These calculated values have been blurred a little, so none is exact.

Note on a N-for-O substitution adjacent to Cu at an interstitial site (N_O–Cu_i) in α-Al2O3 (remark: N_O–Cu_i(+5) may not be converged): metastable charge-state transition level (4+/5+) under the CBM with approximate HSE06 hybrid DFT is about 8.3 eV.
As for a Cl-for-O substitution adjacent to a native O interstitial (Cl_O–O_i) in monoclinic ZrO2 (P2_1/c, monoclinic) (remark: Cl_O–O_i(0) has rearranged away from the named sites), the metastable charge-state transition level (0/+) under the CBM with approximate HSE06 hybrid DFT comes out at 2.62 eV.
The approximate HSE06 hybrid DFT value of the metastable charge-state transition level (6+/7+) under the CBM for a Lu-for-Hf substitution adjacent to a S-for-O substitution (LuHf–SO) in baddeleyite-type HfO2 (remark: Lu_Hf–S_O(+7) may not be converged; a level of Lu_Hf–S_O may be missing) is about 4.3 eV.
The approximate HSE06 hybrid DFT functional places the metastable charge-state transition level (2-/-) under the CBM for a C-for-N substitution adjacent to an O-for-N substitution (CN–ON) in wurtzite AlN at about 0.39 eV.
With exchange and correlation described by approximate HSE06 hybrid DFT, the metastable charge-state transition level (3-/2-) under the CBM for a C-for-O substitution adjacent to an Y-for-Zr substitution (CO–YZr) in monoclinic ZrO2 (P2_1/c, monoclinic) is about 1.3 eV.
The approximate HSE06 hybrid DFT result for the metastable charge-state transition level (3+/4+) under the CBM of a Cl-for-O substitution adjacent to a Ta-for-Zr substitution (ClO–TaZr) in m-ZrO2 is 4.6 eV.
With approximate HSE06 hybrid DFT, the metastable charge-state transition level (2-/-) under the CBM for a Ba-for-Hf substitution adjacent to a Ti-for-Hf substitution (BaHf–TiHf) in m-HfO2 is about 3.66 eV.
In this work, the metastable charge-state transition level (0/+) under the CBM for Ga on Sn's site next to Y on Sn's site in alpha-SnO (P4/nmm) at the approximate HSE06 hybrid DFT level is about 0.56 eV.
For a P-for-Si substitution adjacent to a Hf-site vacancy (PSi–VHf) in HfSiO4 (I4_1/amd, tetragonal) (remark: the host may rearrange around P_Si–v_Hf(+1); P_Si–v_Hf can rearrange into a lower defect), the approximate HSE06 hybrid DFT metastable charge-state transition level (0/+) under the CBM is 6.4 eV.
For the metastable charge-state transition level (-/0) under the CBM for Al on La's site next to Hf on La's site in hexagonal La2O3 (P-3m1), the approximate HSE06 hybrid DFT value is 1.06 eV.
Evaluating the metastable charge-state transition level (2+/3+) under the CBM for a C-for-N substitution adjacent to a Sc-for-Ga substitution (CN–ScGa) in wurtzite GaN with approximate HSE06 hybrid DFT gives about 2.7 eV.
With exchange and correlation described by approximate HSE06 hybrid DFT, the metastable charge-state transition level (-/0) under the CBM for a Cd-for-Ga substitution adjacent to a Ga-site vacancy (CdGa–VGa) in hexagonal GaN (remark: Cd_Ga–v_Ga(0) can rearrange into a lower defect; the host may rearrange around Cd_Ga–v_Ga(0); Cd_Ga–v_Ga can rearrange into a lower defect) is about 1.32 eV.
With approximate HSE06 hybrid DFT, the metastable charge-state transition level (2-/-) under the CBM for B on Ge's site next to interstitial H in zinc-blende SiGe (F-43m, an ordered alloy) is 0.16 eV.
At the approximate HSE06 hybrid DFT level, the metastable charge-state transition level (2-/-) under the CBM for a Si-for-As substitution adjacent to H at an interstitial site (Si_As–H_i) in cubic BAs (F-43m, cubic) is 0.36 eV.
For a system consisting of a C-for-O substitution adjacent to a Ca-for-Ga substitution (CO–CaGa) in β-Ga2O3 (remark: the host may rearrange around C_O–Ca_Ga(+3); C_O–Ca_Ga(+3) may not be converged), the approximate HSE06 hybrid DFT metastable charge-state transition level (2+/3+) under the CBM is about 1.46 eV.
